an ML model of the study of adsorption in HSE06 (starting from r2SCAN's structures) gives a (01-1)-oriented TlInAs$_{2}$O$_{7}$ surface (space group P-1, #2) an E$_{ads}$ of OH (HSE06) of 2.08 eV.
ML-DFT (r2SCAN) gives N in W at 800 K a grain-boundary segregation free energy ΔG$_{seg}$ of -2.78 eV.